Machine-learning estimates, not calculations

Within ML-predicted HSE06, the Cl_O-Sn_Al complex in α-Al2O3 (remark: shallow levels aren't counted) is found to have a 0/-2 charge-state transition energy above the VBM of 7.75 eV.